ML estimates for known or invented materials (not first-principles results)

ML-r2SCAN+U predicts that trigonal Ba₆O₂₅Sr₄V₆ [P3] has an effective mass of holes of 15 m_e.

ML-r2SCAN+rVV10 gives monoclinic Br₄CsOTa [C2] an effective mass of holes of 2.4 m_e.